Surrogate-model predictions

Task: estimate the ML-predicted HSE06 result for the F_C-O_Si pair in 4H-SiC (remark: shallow levels aren't counted).
Answer: energy of the +1/0 transition above the valence band top 2.28 eV

Task: estimate the estimated HSE06 result for a single P atom replacing O next to Y at a site normally held by Be in wurtzite BeO (remark: shallow levels aren't counted).
Answer: transition level above valence band (+2/+1) 2.4 eV

Task: estimate the ML-estimated HSE06 result for a Cr atom at an interstitial site beside La at a Hf site in HfZrO4 (Pc) (an ordered alloy) (remark: shallow levels aren't counted).
Answer: transition level above valence band (+2/+1) 2.25 eV

Task: estimate the ML-estimated HSE06 result for C at a site normally held by N next to an interstitial Co atom in wurtzite AlN (remark: shallow levels aren't counted).
Answer: transition level above valence band (+1/0) 2.36 eV

Task: estimate the estimated HSE06 result for a complex of substitutional C on the O site and the Mn_i defect at nearest-neighbour separation in bixbyite In2O3 (remark: shallow levels aren't counted).
Answer: thermodynamic +6/+5 level above the valence band 1.04 eV

Task: estimate the estimated HSE06 result for the V_Zr-V_Zr pair in baddeleyite (ZrO2) (remark: shallow levels aren't counted).
Answer: 0/-1 ionization level above the VBM 1.71 eV

Task: estimate the estimated HSE06 result for interstitial Fe next to interstitial K in α-Al2O3 (remark: shallow levels aren't counted).
Answer: (+3/+2) level measured from the valence band maximum 2.78 eV

Q: What does ML-predicted HSE06 give for a complex of bromine substituting for oxygen and sodium replacing a zinc atom in B4 ZnO (remark: shallow levels aren't counted)?
A: The transition level above valence band (+1/0) is 0.12 eV.

Task: estimate the estimated HSE06 result for a Re_Hf substitution paired with Ta in place of one Hf atom in monoclinic HfO2 (remark: shallow levels aren't counted).
Answer: -2/-3 level relative to the VBM 5.52 eV

Task: estimate the estimated HSE06 result for F substituting for O as a nearest neighbour of one Cr atom in an interstitial position in alpha-quartz SiO2 (P3221) (remark: shallow levels aren't counted).
Answer: transition level above valence band (+1/0) 4.99 eV

Q: What does estimated HSE06 give for the Hf_Y substitutional defect paired with substitutional Zn on the Y site at nearest-neighbour distance in bixbyite Y2O3 (remark: shallow levels aren't counted)?
A: The transition level for 0/-2 relative to the VBM is 5.17 eV.